ML-HSE06 gives non-crystalline Si0.58Sc0.33Ti0.09O1.84 (remark: a learned potential made the glass) a predicted bandgap energy with band tails included of 4.83 eV.

ML-r2SCAN predicts that LuMoO4Cl (space group C2/m) (temp. 300 K) has a lattice thermal conductivity without isotope scattering of 1.99 W m-1 K-1.

ML-r2SCAN gives YMgAl4 (10-10) (space group P-3m1) a meta-GGA (r2SCAN) adsorption energy for *O of -2.30 eV.

ML-r2SCAN predicts that amorphous calcium-zirconium-copper (60 at.% Ca, 30 at.% Zr and 10 at.% Cu) (remark: a learned potential made the glass) has a dens. of 2.76 g/cm3.

ML-r2SCAN gives BaAl6O4(PO4)4 (space group P-1) (temp. 300 K) a lattice thermal conductivity without isotope scattering of 2.97 W m-1 K-1.

ML-HSE06 + SOC gives In0.125Ga0.875As/Al0.8125Ga0.1875As on Zn0.8125Mg0.1875Se(001) (remark: this method failed a lab check) a valence-band edge of In0.125Ga0.875As above that of Al0.8125Ga0.1875As of 0.49 eV.

ML-r2SCAN gives MgZnGe (space group F-43m) an electrical resistivity at 300 K of 36.4 μΩ cm.

ML-r2SCAN gives Hf5Zr14Ni3B7 (1-10) (space group P-1) a work function Φ of 3.57 eV.

ML-r²SCAN+rVV10 gives Ni(001) on NaF(110) (rock salt structure) (remark: this method failed a lab check) an interfacial cleavage energy of 0.76 J m-2.

ML-HSE06 gives NaBi3O4Br2 (space group Amm2) a predicted electronic band gap of 3.25 eV.

ML-r2SCAN predicts that Al and Mg on each other's sites in AgMgZnAlO4 (space group P63/mmc) (charge: 0) has an energy cost of swapping two nearby atoms of 0.39 eV.

ML-r²SCAN+rVV10 gives Co(0001) on Ti5Si3(10−10) (Mn5Si3 structure) (remark: this method failed a lab check) an interfacial cleavage energy of 4.23 J m-2.

ML-HSE06 gives RbNa3CrOs2O10 (space group P-1) a predicted electronic band gap of 1.57 eV.

ML-r²SCAN+rVV10 with HSE06 band edges gives Pm-3m RuAl(100) on P2/c ScTaO4(010) (remark: this method failed a lab check) a φBn of 1.79 eV.

ML-r2SCAN predicts that ScMo3Mn2Ru6Ga4 (space group R-3m) has a K0 of 206 GPa.

ML-r²SCAN, averaged at 300 K, over all directions predicts that Ga4SiSb2Se (space group I-42m) has an average hole effective mass of 0.324 m0.